Estimates for ideal, clean interfaces

I4/mcm Hf2Si(101) on Fm-3m KF(100) by ML-r2SCAN+rVV10 (remark: this method failed a lab check: work of separation) => W_sep 0.75 J/m²
Pm-3m LaSn3(100) on P63/mmc PtSn(10-10) by ML-r2SCAN+rVV10 => W_sep 1.55 J/m²